Surrogate-model predictions

crystal & symmetry & system & functional & result \\
\hline
HfSiO4 & I41/amd & Ta_Hf-Fe_i complex & surrogate HSE06 & energy released by the reaction Ta_Hf(0) + Fe_i(0) → Ta_Hf–Fe_i(0) 0.79 eV \\
ZrO2 & P42/nmc & migration of interstitial Na, tetragonal, charge +1 & ML-estimated r2SCAN & activation energy for migration 2.14 eV \\